* Li2GaAlTe4 (space group I-4, #82), Li_{Ga} defect, in the growth that favours it most: ML-r²SCAN+rVV10 with HSE06 band edges (remark: further charges may be stable) E_form (E_F at midgap) 0.86 eV
* Ca6MgNiPt (space group Immm, #71), V_{Ca}× defect, Ca-rich: ML-r2SCAN formation energy 1.25 eV
* Na2Ca4Po2Te2SeS3 (space group P2_1/c, #14), O_{Te} defect: ML-HSE06 (remark: further charges may be stable) acceptor ionization energy (0/-) 1.25 eV
* Ba6TaBiO10 (space group P-1): ML-r2SCAN bulk modulus B 82 GPa
* CsRbK2I4 (space group P2/m, #10): ML-r²SCAN+rVV10 estimated bandgap 4.40 eV
* Ni12Ge3As9Pt2Rh4 (space group P4/mmm): ML-r2SCAN shear modulus μ 52 GPa
* GdAl14Ni10Ge7O48 (space group Pna2_1, #33): ML-r²SCAN+U electron band mass 12.7 m_0
* KBi(SO4)2 (space group R-3, #148): ML-r2SCAN m_h* 6.4 m_0
* Mg2TiSnO6 (space group R3, #146): ML-r2SCAN clamped-ion dielectric permittivity ε(∞) 4.22
* Fm-3m Pd(100)/Pnnm CaCl2(010) interface: ML-r²SCAN+rVV10 with HSE06 band edges (remark: this method failed a lab check) φ_Bn 3.54 eV
* amorphous Ge57Nb25Ti15Ca3 oxide: ML-r²SCAN+rVV10 (remark: a learned potential made the glass) E_form -2.28 eV per atom
* glassy Hf–Si–Al–O–N (19.6 at.% Hf, 8.9 at.% Si, 7.1 at.% Al, 58 at.% O and 6.4 at.% N): ML-r2SCAN (remark: a learned potential made the glass) static relative permittivity 13.1
* Sr3Pd4In2 (space group C2/m): ML-r2SCAN formation enthalpy -0.67 eV per atom
* Ti3Re2Au (space group P4/mmm, #123), (210)-oriented surface: ML-r2SCAN E_ads of NH3 (r2SCAN) -1.22 eV
* Pnma CaTiO3(100) on Fd-3m Si(100), fit 2: ML-r²SCAN+rVV10 with HSE06 band edges valence band offset (CaTiO3 relative to Si) -3.27 eV
* ZrH on Ga2AsSb(001): ML-r²SCAN with HSE06 band edges (remark: this method failed a lab check) φ_Bn 0.02 eV